Properties predicted by machine learning (not simulated directly).

At the ML-r2SCAN with HSE06 band edges level, Nd on Sr's site in Sr3WO6 (space group R-3) (remark: further charges may be stable; 4f levels left out) shows a transition level above valence band (+1/0) of 3.8 eV. At the ML-r2SCAN with HSE06 band edges level, Si on B's site in ScBO3 (space group R-3c) (remark: further charges may be stable) shows a transition level above valence band (+1/0) of 4.9 eV. At the ML-r2SCAN with HSE06 band edges level, N on O's site in Ga11O15N (space group P1) (remark: further charges may be stable) shows a transition level above valence band (+1/0) of 0.8 eV. According to ML-hybrid DFT (HSE06), Al on Zn's site in YZnPO (space group R-3m) (remark: further charges may be stable) has a transition level above valence band (+1/0) of 1.9 eV. At the ML-hybrid DFT (HSE06) level, La on Sr's site in Sr2Sn (space group Pnma) (remark: further charges may be stable) shows a transition level above valence band (+1/0) of 0.6 eV. According to ML-hybrid DFT (HSE06), substitutional Pd on the Se site in PtSnSe (space group Pca2_1, no. 29) (remark: further charges may be stable) has a transition level above valence band (+1/0) of 0.2 eV. According to ML-hybrid DFT (HSE06), substitutional Zr on the La site in alpha-La2W2O9 (remark: further charges may be stable) has a transition level above valence band (+1/0) of 3.7 eV. According to ML-hybrid DFT (HSE06), substitutional Cr on the As site in titanium pyroarsenate (space group C2/c, no. 15) (remark: further charges may be stable) has a transition level above valence band (+1/0) of 1.9 eV. According to ML-hybrid DFT (HSE06), substitutional Mo on the Nb site in scandium orthoniobate (space group P2/c, no. 13) (remark: further charges may be stable) has a transition level above valence band (+1/0) of 3.5 eV. According to ML-hybrid DFT (HSE06), a Rh interstitial in ZnScRhO4 (space group Imma, no. 74) (remark: further charges may be stable) has a transition level above valence band (+1/0) of 1.5 eV. According to ML-r2SCAN with HSE06 band edges, substitutional Si on the Ga site in iron trigallide (space group P4_2/mnm, no. 136) (remark: further charges may be stable) has a transition level above valence band (+1/0) of 0.9 eV. At the ML-hybrid DFT (HSE06) level, interstitial H in ZnV2O6 (space group Pbcn) (remark: further charges may be stable) shows a transition level above valence band (+1/0) of 2.3 eV. According to ML-r2SCAN+rVV10 with HSE06 band edges, Sr vacancy in SrBi2O4 (space group P42/mbc) (remark: further charges may be stable) has a transition level above valence band (+1/0) of 0.9 eV. At the ML-DD-RSH-CAM level, an O vacancy in Bi2Se2O (space group R-3m, no. 166) (remark: further charges may be stable) shows a transition level above valence band (+1/0) of 0.9 eV. According to ML-r2SCAN with HSE06 band edges, a K interstitial in potassium orthotungstate (space group C2/m, no. 12) (remark: further charges may be stable) has a transition level above valence band (+1/0) of 5.1 eV. According to ML-hybrid DFT (HSE06), antisite In on the Zn sublattice in AgZnInS3 (space group Cm, no. 8) (remark: further charges may be stable) has a transition level above valence band (+1/0) of 1.5 eV. At the ML-r2SCAN+rVV10 with HSE06 band edges level, substitutional In on the Cd site in HgCd2SeS2 (space group Cmc2_1, no. 36) (remark: further charges may be stable) shows a transition level above valence band (+1/0) of 1.4 eV. According to ML-DD-RSH-CAM, substitutional Al on the Be site in beryllium monosulfide (space group F-43m, no. 216) (remark: further charges may be stable) has a transition level above valence band (+1/0) of 4.5 eV. At the ML-hybrid DFT (HSE06) level, substitutional I on the O site in NaBi2TaO6 (space group Pa-3, no. 205) (remark: further charges may be stable) shows a transition level above valence band (+1/0) of 3.5 eV. According to ML-hybrid DFT (HSE06), a Li vacancy in SrLi2O2 (space group I4_1/amd, no. 141) (remark: further charges may be stable) has a transition level above valence band (+1/0) of 0.4 eV. At the ML-r2SCAN with HSE06 band edges level, substitutional Nb on the W site in tribarium tungstate (space group Fm-3m, no. 225) (remark: further charges may be stable) shows a transition level above valence band (+1/0) of 1.0 eV. According to ML-r2SCAN with HSE06 band edges, Cr on Mg's site in MgZn3O4 (space group Cm) (remark: further charges may be stable) has a transition level above valence band (+1/0) of 2.9 eV. At the ML-DD-RSH-CAM level, Y on Zr's site in Y2Zr6O15 (space group Amm2) (remark: further charges may be stable) shows a transition level above valence band (+1/0) of 1.2 eV. At the ML-r2SCAN+rVV10 with HSE06 band edges level, substitutional Se on the P site in SrP2 (space group C2/m, no. 12) (remark: further charges may be stable) shows a transition level above valence band (+1/0) of 0.6 eV.